Sc₆MgZn₅ (No. 71) / ML-r²SCAN / Drude plasma energy ħΩ_p: 3.44 eV
Ba3CaAg2 (P4/mmm) / ML-r²SCAN / Drude plasma energy ħΩ_p: 3.11 eV
LaPd₆Si₂ (No. 123) / ML-r²SCAN / Drude plasma energy ħΩ_p: 4.10 eV
NbCoNiAl (No. 164) / ML-r²SCAN / Drude plasma energy ħΩ_p: 2.31 eV
KTa₂Se₄ (No. 44) / ML-r2SCAN, from the Fermi surface / ⟨ħω_p⟩: 1.99 eV
Al₃In₉Si₂Ni₁₇ (No. 187) / ML-r²SCAN / Drude plasma energy ħΩ_p: 3.80 eV
Bi₄Se₂S (No. 166) / ML-r2SCAN+rVV10 / Drude plasma energy ħΩ_p: 1.06 eV
Cu₂FeTi₃(NbO₄)₆ (No. 1) / ML-r2SCAN+U / Drude plasma energy ħΩ_p: 0.29 eV
Y₄PdAl₃ (No. 47) / ML-r²SCAN / Drude plasma energy ħΩ_p: 3.28 eV
Zn3CuPt2 (P4/mmm) / ML-r²SCAN / Drude plasma energy ħΩ_p: 7.14 eV
AuGeTe₃ (No. 12) / ML-r2SCAN+rVV10, from the Fermi surface / ⟨ħω_p⟩: 2.37 eV
Fe₄PdIr₃ (No. 47) / ML-r²SCAN / Drude plasma energy ħΩ_p: 3.98 eV
W₃MoV (No. 12) / ML-r²SCAN / Drude plasma energy ħΩ_p: 6.21 eV
CsHf₃Bi₄Te (No. 191) / ML-r²SCAN / Drude plasma energy ħΩ_p: 2.77 eV
BaSr₃Ca₉ (No. 9) / ML-r²SCAN / Drude plasma energy ħΩ_p: 1.82 eV
FeCr₂Se₄ (No. 227) / ML-r²SCAN / Drude plasma energy ħΩ_p: 0.90 eV
ThIrSi₃ (No. 107) / ML-r²SCAN / Drude plasma energy ħΩ_p: 3.76 eV
Ba₆GaPt₅Au₆ (No. 164) / ML-r²SCAN / Drude plasma energy ħΩ_p: 2.66 eV
Sc4Ni3AsSe7 (P3m1) / ML-r²SCAN / Drude plasma energy ħΩ_p: 1.78 eV
HfCrAl (No. 38) / ML-r2SCAN, from the Fermi surface / ⟨ħω_p⟩: 1.63 eV
Ca3YTi2As6 (P3) / ML-r2SCAN+rVV10 / Drude plasma energy ħΩ_p: 2.05 eV
YbNi₃ (No. 166) / ML-r²SCAN / Drude plasma energy ħΩ_p: 2.52 eV
ErAgGe (No. 189) / ML-r²SCAN / Drude plasma energy ħΩ_p: 1.33 eV
HfTiCuSiIr (No. 156) / ML-r²SCAN / Drude plasma energy ħΩ_p: 1.74 eV
CaAg2Sb2 (C2/m) / ML-r²SCAN / Drude plasma energy ħΩ_p: 2.58 eV
Al₅As₂ (No. 115) / ML-r²SCAN / Drude plasma energy ħΩ_p: 5.84 eV
NaYbS₂ (No. 166) / ML-r2SCAN+rVV10 / Drude plasma energy ħΩ_p: 0.91 eV
ordered Ta₃.₅Nb₁.₅Re₂B₁₁ (No. 1) / ML-r²SCAN / r2SCAN plasma frequency: 4.44 eV
Gd₃Ga₂₈Cu₂₀Pd₁₂ (No. 160) / ML-r²SCAN / Drude plasma energy ħΩ_p: 3.93 eV
SrTcSb₂ (No. 129) / ML-r2SCAN+rVV10 / Drude plasma energy ħΩ_p: 4.42 eV
ZrPd₁₄Bi (No. 123) / ML-r²SCAN / Drude plasma energy ħΩ_p: 3.42 eV
Ta₃ZrRu₂ (No. 65) / ML-r²SCAN / Drude plasma energy ħΩ_p: 4.14 eV